LaPd2Sn3 [Pbcm] / ML-DFT-r2SCAN / ρλ along the most favorable axis: 17.8 ×10⁻¹⁶ Ω m²
In20Ni8Se15S5 [I4mm] / ML-DFT-r2SCAN / ρλ along the most favorable axis: 75 ×10⁻¹⁶ Ω m²
Hf9Zn3Ag20 [I4/m] / ML-DFT-r2SCAN / ρλ along the most favorable axis: 21.1 ×10⁻¹⁶ Ω m²
SrAlAu [P4/nmm] / ML-DFT-r2SCAN / ρλ along the most favorable axis: 10.9 ×10⁻¹⁶ Ω m²
Am5YSe6 [C2/m] / ML-r2SCAN+rVV10 / ρλ along the most favorable axis: 42.2 ×10⁻¹⁶ Ω m²
Ti2Pd3Ag [P4/mmm] / ML-DFT-r2SCAN / ρλ along the most favorable axis: 10.6 ×10⁻¹⁶ Ω m²
Nb2B8PdRu [Cmmm] / ML-DFT-r2SCAN / ρλ along the most favorable axis: 12.4 ×10⁻¹⁶ Ω m²
La3RuC4 [R-3m] / ML-DFT-r2SCAN / ρλ along the most favorable axis: 20.6 ×10⁻¹⁶ Ω m²
Sr5RhGa4 [P4/mmm] / ML-DFT-r2SCAN / ρλ along the most favorable axis: 14.1 ×10⁻¹⁶ Ω m²
SnAuGa [P-6m2] / ML-DFT-r2SCAN / ρλ along the most favorable axis: 10.2 ×10⁻¹⁶ Ω m²
Ru2TaB2 [P4/mbm] / ML-DFT-r2SCAN / ρλ along the most favorable axis: 7.4 ×10⁻¹⁶ Ω m²
Co6InAl [C2/m] / ML-DFT-r2SCAN / ρλ along the most favorable axis: 8.8 ×10⁻¹⁶ Ω m²